# ML estimates

With ML-r²SCAN, we obtain for TmZn2Si2 [I4/mmm] a plasma energy ħω_p of 5.43 eV.

With ML-r²SCAN, we obtain for a (110)-oriented MgCoIn surface [Pmmm] a work function φ of 3.89 eV.

With ML-r2SCAN with HSE06 band edges, we obtain for Mg on Cu's site in CuInTa2O8 [C2/c] (remark: further charges may be stable) a transition level ε(+/0) measured from the VBM of 0.47 eV.

With ML-r2SCAN with HSE06's shift, we obtain for Hf–Zr–Mg–O glass (20.1 at.% Hf, 11.6 at.% Zr, 2.4 at.% Mg and 65.9 at.% O) (remark: a learned potential made the glass; this method failed a lab check) an estimated Tauc band gap of 5.29 eV.